According to ML-r2SCAN, Sr3Zn2In2Mo9O26 (space group C2221) has a predicted band gap of 0.78 eV.
According to ML-DD-RSH-CAM, P replacing N in tetragonal Mg$_{3}$CaSiN$_{4}$ (space group I4$_{1}$/a, no. 88) (remark: further charges may be stable) has a transition level above valence band (+1/0) of 1.25 eV.
According to ML-r2SCAN with HSE06's shift, S$_{0.74}$Sb$_{0.18}$Ge$_{0.08}$ glass (remark: a learned potential made the glass; this method failed a lab check) has a predicted Tauc gap of 2.00 eV.
At the ML-HSE06+SOC level, In0.1875Ga0.8125Sb/MgSe0.8125Te0.1875 on CdSe0.875Te0.125(001) (remark: this method failed a lab check) shows an electron barrier from the first layer into the second of 0.49 eV.
According to ML-r2SCAN on a learned potential's paths, V migration by the vacancy mechanism in VNiRhPt (space group I-4m2) (path: the easiest) has a migration barrier of 1.75 eV.
At the ML-r2SCAN level, the rhombohedral PtNi$_{3}$ZrO$_{7}$(10$\bar{1}$1) surface (space group R$\bar{3}$, no. 148) shows an adsorption energy of F by r2SCAN of -0.42 eV.
At the ML-r2SCAN level, monoclinic SnTiHf$_{2}$O$_{8}$ (space group P2, no. 3) shows a shear modulus of 80 GPa.
According to ML-r2SCAN+rVV10 with HSE06 band edges, fcc Al (110) on top of rhombohedral KPrTe$_{2}$ (10$\bar{1}$4) (remark: this method failed a lab check; 4f levels left out) has an electron barrier of 0.49 eV.
At the ML-r2SCAN+rVV10 with HSE06 band edges level, the As vacancy in rhombohedral In$_{3}$Ba$_{3}$As$_{5}$ (space group R$\bar{3}$c, no. 167) (remark: further charges may be stable) shows a transition level above valence band (+1/0) of 0.84 eV.
According to ML-r2SCAN+rVV10, CuZn(110) on BaO(110) (rock salt structure) (remark: this method failed a lab check) has a work of separation of 1.12 J/m².
At the ML-r2SCAN+U level, monoclinic MoCoSr$_{2}$O$_{6}$ (space group P2$_{1}$/c, no. 14) shows a hole mass of 4.9 m_e.
According to ML-r2SCAN, V5Mo3 (space group Cmmm) has a bulk modulus of 221 GPa.